intermetallic Hf5Sc6Ni3 [No. 156] / ML-r2SCAN meta-GGA / resistivity ρ at 300 K 209 μΩ-cm
intermetallic CaMgAu2Ga [No. 119] / ML-r2SCAN meta-GGA / resistivity ρ at 300 K 16 μΩ-cm
La6Sb5As [No. 12] / ML-PBEsol + SOC / resistivity ρ at 300 K 44 μΩ-cm
W2SiGd2 [No. 71] / ML-PBEsol + SOC / resistivity ρ at 300 K 54 μΩ-cm
intermetallic Ti2In [No. 139] / ML-DFT (PBEsol) / resistivity ρ at 300 K 46 μΩ-cm
Y2PtN2 [I4/mmm] / ML-DFT (PBEsol) / resistivity ρ at 300 K 30 μΩ-cm
Ti5Be2C3 (titanium beryllium carbide) [No. 166] / ML-DFT (PBEsol) / resistivity ρ at 300 K 30 μΩ-cm
CdIn5O8 (cadmium indium oxide) [No. 59] / ML-r2SCAN meta-GGA / resistivity ρ at 300 K 29 μΩ-cm
Er2LuTi2SnC3 [P-3m1] / ML-r2SCAN meta-GGA / resistivity ρ at 300 K 28 μΩ-cm
Hf4Sn3AsTe4 [No. 111] / ML-r2SCAN meta-GGA / resistivity ρ at 300 K 24 μΩ-cm
Ta4In2C (tantalum indium carbide) [No. 55] / ML-r2SCAN meta-GGA / resistivity ρ at 300 K 40 μΩ-cm
intermetallic TaCo3 [No. 51] / ML-DFT (PBEsol) / resistivity ρ at 300 K 30 μΩ-cm
AlTi15O32 (aluminum titanium oxide) [No. 65] / ML-DFT (PBEsol) / resistivity ρ at 300 K 72 μΩ-cm
intermetallic Ba2Pt5Cu5 [No. 47] / ML-DFT (PBEsol) / resistivity ρ at 300 K 15 μΩ-cm
CaV2P2 (calcium vanadium phosphide) [No. 139] / ML-DFT (PBEsol) / resistivity ρ at 300 K 34 μΩ-cm
Pd5ZnSi (palladium zinc silicide) [No. 123] / ML-DFT (PBEsol) / resistivity ρ at 300 K 10 μΩ-cm